AgScSe2 (space group P-3m1, #164), Sr-on-Ag substitution / ML-DFT-HSE06 (remark: further charges may be stable) / ε(0/+) − E_v: 1.46 eV
CsAg5Te3 (space group P42/mnm), Ho on Ag's site / ML-r2SCAN+rVV10 with HSE06 band edges (remark: further charges may be stable; 4f levels left out) / ε(0/+) − E_v: 0.50 eV
AgInTe2 (space group I-42d), Sn on In's site / ML-DFT-HSE06 (remark: further charges may be stable) / ε(0/+) − E_v: 0.86 eV
Cs2Sr2ZrSeO8 (space group P21, #4), Zr-on-Sr antisite defect / ML-DFT-HSE06 (remark: further charges may be stable) / ε(0/+) − E_v: 2.81 eV